Learned estimates of DFT results for materials that may not exist (not first-principles results)

Calculations on FrTlAl₂Br₈ (R-3, no. 148) with ML-r²SCAN + spin-orbit coupling yield a spin-orbit-induced spin splitting in the conduction band of 0.0 meV.
Calculations on FeHf₆Al (C2, no. 5) with ML-r²SCAN yield a transport spin polarisation of 5 %.
Calculations on PdMo₃Se₈ (P-6m2, no. 187) with ML-r²SCAN+rVV10 and r²SCAN yield a max. energy harvesting FoM of 0.23 GPa.
With ML-r²SCAN, we obtain for Sr11Hf6SnGe3 (C2) a 33 component of the elastic stiffness tensor in Voigt notation of 65 GPa.
Calculations on Li₂SrHfO₄ (I-42m, no. 121) with ML-r²SCAN yield a volume of 12.9 A^3/atom.
Calculations on I-42m Cu2ZnGeSe4(001) on P-4m2 Ga2AsP(100) [zincblende (110)] with ML-r²SCAN+rVV10 with HSE06 band edges yield a conduction band offset ΔEc (positive if lower in Ga₂AsP) of -0.73 eV.
With ML-r²SCAN, we obtain for LaNi₄Bi₃As₈Pd₁₂ (C2/m, no. 12) a reflectance at 550 nm of 54.1 %.
Calculations on Ti₄SiAl₃ (Pmmm, no. 47) with ML-r²SCAN yield a B/G of 1.59.